Surrogate-model predictions

Formula; Theory; Remark; Result
rhombohedral Ti2O3(0001) on a hexagonal Ti(0001) substrate; ML-r2SCAN+rVV10; -; work of separation (WoS) 3.63 J/m^2
P4/nmm Ta2Se(001) on Cmcm ZrSi2(001); ML-r2SCAN+rVV10; -; work of separation (WoS) 0.56 J/m^2
orthorhombic HfSi(210) on a cubic HfB12(100) substrate; ML-r2SCAN+rVV10; -; work of separation (WoS) 3.51 J/m^2
P-6m2 TaN(10-10) on I4/mcm Mo2B(211); ML-r2SCAN+rVV10; -; work of separation (WoS) 2.99 J/m^2
tetragonal WSi2(110) on an orthorhombic InS(101) substrate; ML-r2SCAN+rVV10; this method failed a lab check: work of separation; work of separation (WoS) 1.34 J/m^2
cubic CsCl(100) on a cation-ordered rock-salt Li3NbO4(100) substrate; ML-r2SCAN+rVV10; -; work of separation (WoS) 0.32 J/m^2
hexagonal Si3N4(10-10) on a rhombohedral NaNO3(10-14) substrate; ML-r2SCAN+rVV10; -; work of separation (WoS) 0.87 J/m^2
tetragonal ZnSiAs2(100) on a trigonal Rb2PtC2(10-10) substrate; ML-r2SCAN+rVV10; -; work of separation (WoS) 0.31 J/m^2
tetragonal CoPt(001) on a cubic ScSb(100) substrate; ML-r2SCAN+rVV10; -; work of separation (WoS) 2.82 J/m^2
hexagonal Zr5Si3(0001) on an orthorhombic PtSi(101) substrate; ML-r2SCAN+rVV10; -; work of separation (WoS) 3.62 J/m^2
cubic PtAl(100) on a rock-salt InTe(100) substrate; ML-r2SCAN+rVV10; -; work of separation (WoS) 1.23 J/m^2
film of Ag(001) on Sn-terminated Ti2SnC(0001); ML-r2SCAN+rVV10; this method has passed no lab check, and failed one on pairs that react; interfacial cleavage energy 1.85 J/m^2
cubic Fe(110) on a cubic BaSnO3(100) substrate; ML-r2SCAN+rVV10; this method failed a lab check: work of separation; work of separation (WoS) 1.91 J/m^2
α-Pa(110) on a hexagonal PtSn(10-10) substrate; ML-r2SCAN+rVV10; -; work of separation (WoS) 3.08 J/m^2
Fm-3m PaN(100) on P4132 Ta3Al2C(110); ML-r2SCAN+rVV10; -; work of separation (WoS) 2.5 J/m^2
fcc Cu(110) on a hexagonal MnSb(10-11) substrate; ML-r2SCAN+rVV10; -; work of separation (WoS) 2.39 J/m^2
cuprite Cu2O(110) on an orthorhombic Ba2PdF6(100) substrate; ML-r2SCAN+rVV10; -; work of separation (WoS) 1 J/m^2
P42/nmc Zn3P2(001) on Fm-3m SrO(100); ML-r2SCAN+rVV10; -; work of separation (WoS) 0.78 J/m^2
Fm-3m Ir(100) on Pm-3m SrZrO3(110); ML-r2SCAN+rVV10; this method failed a lab check: work of separation; work of separation (WoS) 1.89 J/m^2
B2 ErMg(110) on a rock-salt LiF(100) substrate; ML-r2SCAN+rVV10; this method failed a lab check: work of separation; work of separation (WoS) 0.52 J/m^2
Pm-3m NbO(110) on Pa-3 PdAs2(110); ML-r2SCAN+rVV10; -; work of separation (WoS) 2.86 J/m^2
cubic ScPt(110) on a CsCl-type NdCd(100) substrate; ML-r2SCAN+rVV10; -; work of separation (WoS) 2.3 J/m^2
cubic RhSi(100) on a rhombohedral Bi(01-12) substrate; ML-r2SCAN+rVV10; -; work of separation (WoS) 1.46 J/m^2
film of Na(110) on MoSi2(001); ML-r2SCAN+rVV10; this method has passed no lab check, and failed one on pairs that react; interfacial cleavage energy 1.45 J/m^2
I-42m V3S(110) on Pm-3n Cr3Si(100); ML-r2SCAN+rVV10; -; work of separation (WoS) 4.1 J/m^2
I4/mmm NbGa3(001) on I-4 ZnGa2S4(100); ML-r2SCAN+rVV10; this method failed a lab check: work of separation; work of separation (WoS) 1.11 J/m^2
rhombohedral CuInO2(01-12) on a tetragonal InGaP2(100) [zincblende (110)] substrate; ML-r2SCAN+rVV10; -; work of separation (WoS) 0.66 J/m^2
P213 RhSi(111) on Pnma HfSi(001); ML-r2SCAN+rVV10; -; work of separation (WoS) 4.1 J/m^2
P-3m1 MgO2H2(0001) on F-43m InSb(111)A; ML-r2SCAN+rVV10; -; work of separation (WoS) 0.3 J/m^2
film of Cu(001) on Al-terminated AlB2(0001); ML-r2SCAN+rVV10; this method has passed no lab check, and failed one on pairs that react; interfacial cleavage energy 3.42 J/m^2
hexagonal V2AlC(0001) on a trigonal CaZn2As2(0001) substrate; ML-r2SCAN+rVV10; this method failed a lab check: work of separation; work of separation (WoS) 2.74 J/m^2
α-Ga(001) on an orthorhombic AgCuS(001) substrate; ML-r2SCAN+rVV10; this method failed a lab check: work of separation; work of separation (WoS) 1.46 J/m^2